These calculated values have been blurred a little, so none is exact.

The approximate r²SCAN result for the solute-vacancy binding energy (positive if they attract) of vacancy-assisted diffusion of substitutional Zr on Ta sites in tantalum metal (Ta) (Im$\bar{3}$m, No. 229, bcc) is 0.52 eV.
Our approximate r²SCAN estimate of the solute-vacancy binding energy (positive if they attract) for vacancy-assisted diffusion of substitutional Mg on Pt sites in platinum (Pt) (Fm$\bar{3}$m, No. 225, fcc) is about -0.07 eV.
If you need the solute-vacancy binding energy (positive if they attract) for vacancy-assisted diffusion of substitutional Co on Ti sites in titanium (Ti) (P6$_{3}$/mmc, No. 194, hcp) (remark: The search reached its limit of time before it had tried every likely hop, so a lower path is likelier than usual), approximate r²SCAN gives about 0.34 eV.
In the approximate r²SCAN description of vacancy-assisted diffusion of substitutional Co on Ta sites in tantalum metal (Ta) (Im$\bar{3}$m, No. 229, bcc), the solute-vacancy binding energy (positive if they attract) is 0.31 eV.
For the solute-vacancy binding energy (positive if they attract) for vacancy-assisted diffusion of substitutional vanadium on Ag sites in elemental silver (Ag) (Fm$\bar{3}$m, No. 225, fcc), the approximate r²SCAN value is about 0.01 eV.
